Machine-learning estimates, not calculations

At the surrogate r²SCAN level, Ba migration by the vacancy mechanism in ZnS (F-43m) (zinc-blende, on Zn's site, paired with a vacancy of Zn, charge -2) shows a migration barrier of 1.87 eV.
At the surrogate HSE06 level, interstitial Lu diffusion in BN (F-43m) (zinc-blende, q=+1) shows a migration barrier of 2.08 eV.
At the surrogate r²SCAN level, vacancy-assisted diffusion of substitutional In on Si sites in SiC (F-43m) (3C, q=+3) shows a migration barrier of 6.02 eV.
At the ML-r²SCAN level, vacancy-assisted diffusion of substitutional C on Zn sites in ZnSe (F-43m) (zinc-blende, q=0) shows a migration barrier of 2.25 eV.
According to estimated HSE06, interstitial Mn diffusion in Al2O3 (C2/m) (θ-phase, q=+1) has a migration barrier of 0.36 eV.
At the ML-predicted r²SCAN level, vacancy-assisted diffusion of substitutional As on O sites in ZrO2 (P2_1/c) (monoclinic, q=+1) shows a migration barrier of 2.6 eV.
According to ML-r²SCAN, interstitial Cr diffusion in CdTe (F-43m) (zinc-blende, q=0) has a migration barrier of 0.49 eV.
At the surrogate r²SCAN level, interstitial Fe diffusion in ZrSiO4 (I4_1/amd) (zircon-type, q=+2) shows a migration barrier of 0.5 eV.
At the surrogate r²SCAN level, Mg migration by the interstitial mechanism in Si3N4 (P63/m) (β-phase, charge 0) shows a migration barrier of 0.38 eV.
At the ML-predicted r²SCAN level, vacancy-assisted diffusion of substitutional O on W sites in W (Im-3m) (bcc) shows a migration barrier of 1.73 eV.
At the ML-predicted r²SCAN level, interstitial Te diffusion in InP (F-43m) (zinc-blende, q=0) shows a migration barrier of 0.92 eV.
At the ML-r²SCAN level, Cl migration by the vacancy mechanism in AlAs (F-43m) (zinc-blende, on As's site, paired with a vacancy of As, charge -1) shows a migration barrier of 2.78 eV.
At the surrogate r²SCAN level, N migration by the interstitial mechanism in LiTaO3 (R3c) (rhombohedral, charge -1) shows a migration barrier of 0.98 eV.
At the surrogate HSE06 level, interstitial Al diffusion in HfO2 (P2_1/c) (monoclinic, q=+1) shows a migration barrier of 2.71 eV.
According to ML-r²SCAN, vacancy-assisted diffusion of substitutional I on O sites in GeO2 (P4_2/mnm) (rutile, q=+1) has a migration barrier of 3.58 eV.
At the surrogate r²SCAN level, interstitial Ru diffusion in BAs (F-43m) (zinc-blende, q=+1) shows a migration barrier of 1.85 eV.